Estimates, from a fitted model

For each compound: ML-estimated bandgap [eV]; ML-estimated average atomic volume [Å³/atom]; ML-estimated shear modulus [GPa]; ML-estimated melting point [K]
Pb4LuTaGe2S12: 1.9 23.9 19.3 1200
LiTa3La4O12: 1.8 12.96 62 2100
Cu0.81Ir0.19O2: 0.54 10.85 51 1000
KP2PbO6: 4.6 14.70 22.8 1100
Cd0.2Ga0.8Sb0.89F0.11: 0.63 27.7 25.6 860
Cu1.5Ag0.5ZnSnS4: 1.5 20.6 26.8 1200
La4NS3Br0.9Cl2.1: 3.5 24.8 25.6 1500
Cu6S5PBr0.2Cl0.8: 2.2 17.42 25.2 1100
AgLaAs2Se6: 1.4 25.4 17.2 970
Na2ZrCl4Br2: 3.8 27.8 7.7 780
NaAg0.75Cu0.25O2: 1.4 12.71 27.7 960
DyScCo3BaO7: 2.1 12.81 58 1900
Ga2Na2SiSe6: 2.9 25.9 12.4 920
Sr0.15Zn2.85MoN4: 2.4 12.70 60 1600
K2PtSe2: 1.6 26.9 15.7 1100
Ba2AgS4Ga: 2.7 25.7 22.3 1500